SrPdAlSbO6 (Pc) by ML-r2SCAN meta-GGA -> ε_elec from r2SCAN 4.61
tetragonal zinc germanium phosphide (I4̄2d), P self-interstitial, in the growth regime where the defect forms most readily by ML-r2SCAN with HSE06 band edges (remark: further charges may be stable) -> defect formation energy E^f for a mid-gap Fermi level 3.33 eV
triclinic C₁₈H₁₅BrF₃PO (P1) by ML-r2SCAN+rVV10 -> estimated band gap 3.60 eV
orthorhombic In4 La2 Tc2 Y19 Zn3 (Cmcm) by ML-r2SCAN meta-GGA -> ΔH_f -0.29 eV/atom